Pd8Ga2Sn (space group Immm), (001) surface by ML-r2SCAN meta-GGA → ΔE_N* (r2SCAN) 1.18 eV
Sc3CuH6Rh2 (space group Immm) by ML-PBEsol + SOC → bulk resistivity at room temperature 25.7 uOhm cm
film of Rh2Sn on ZnO(0001) by ML-r²SCAN with HSE06 band edges (remark: this method failed a lab check) → electron Schottky barrier -0.04 eV
Sc3Zn10Ag6 (space group P3m1) by ML-r2SCAN meta-GGA → E_form -0.18 eV/atom
TlNiAtO6 (space group P312) by ML-r²SCAN+U → predicted bandgap 0.00 eV
Pt impurity in HCP Co at T = 650 K by ML-r2SCAN meta-GGA → intergranular segregation free energy -0.24 eV
As5Te6 (space group R-3m) by ML-r²SCAN+rVV10 (remark: without LO-TO splitting) → highest Γ-point phonon frequency 187 1/cm
In0.5Al0.5As/GaSb on InAs(001) by ML-HSE06 + SOC (remark: this method failed a lab check) → E_v(In0.5Al0.5As) - E_v(GaSb) -0.74 eV